Formula & Symmetry & Case & Method & Remark & Result \\
\hline
tetragonal MgBeSn$_{2}$P$_{4}$ & I-4, No. 82 & Mn substituting for Sn & ML-r²SCAN with HSE06 band edges & further charges may be stable & transition level below conduction band (0/-1) 1.31 eV \\
orthorhombic CaAu$_{2}$GeS$_{4}$ & C222$_{1}$, No. 20 & - & ML-r2SCAN & - & transverse sound speed 1.29 km/s \\
orthorhombic Sc$_{4}$GaS$_{5}$ & Pma2, No. 28 & - & ML-r2SCAN & - & vibrational free energy (298 K) -3 meV/atom \\
Mg32Si3As7Ru7Pt4 & P4/mcc & - & ML-r2SCAN & - & lowest plasma frequency 1.38 eV \\